a largely disordered CaCr gate on Al$_{2}$O$_{3}$, with 2 interfacial O atoms per nm² was studied in ML-DFT-r2SCAN (remark: a learned potential made the glass; this method failed a lab check), where its effective metal work function equals 3.20 eV.